Neural-network predictions (not calculations).

an ML model of a dielectric-dependent hybrid with spin–orbit coupling run on interface of SrZrO₃ with YAl₀.₇₅Sc₀.₂₅O₃ (substrate: LaScO₃(001)) (remark: this method failed a lab check) finished: valence band offset Ev(first layer) − Ev(second layer) = -0.53 eV
ML-r²SCAN on a learned potential's paths run on Ga₅Th₄ [#55], Th vacancy (V_Th) diffusion, path: the easiest finished: Em = 1.22 eV
ML-DFT-HSE06 run on CrAc₂N₄ (112) [#62], from the bulk band edges finished: ionisation energy = 4.63 eV
ML-DFT-r2SCAN run on Ra₂SiO₂S₂ [#11] finished: G = 20.0 GPa
ML-DFT-r2SCAN run on La3Ag3Ga [C2/m] finished: unscreened plasma frequency = 2.30 eV
ML-RPBE run on Co2Sb3As3 [R-3], (10-11) surface finished: RPBE adsorption energy of H = -0.05 eV
ML-DFT-r2SCAN run on GaScY₂N (112) [#115] finished: vacuum work function = 2.96 eV
ML-DFT-HSE06 run on Al₆Zr₃HfCa₄S₂₁ [#146] finished: estimated Eg = 2.86 eV
ML-DFT-r2SCAN run on YHf2Sc3 [P-6m2] finished: compression modulus = 66 GPa
ML-r²SCAN+rVV10 run on NiAl(110) on top of Mo-ended rhombohedral MoB2-type MoB₂(0001) (remark: this method failed a lab check) finished: interfacial work of separation = 4.23 J m⁻²
ML-DFT-r2SCAN run on ZrMo2N4 [Pnma], (100) surface finished: surface energy per unit area = 2.17 J m⁻²
ML-DFT-HSE06 run on Al₃InP₄ [#215], substitutional Ti impurity at the Al site (Ti_Al) (remark: further charges may be stable) finished: acceptor ionization energy (0/-) = 2.04 eV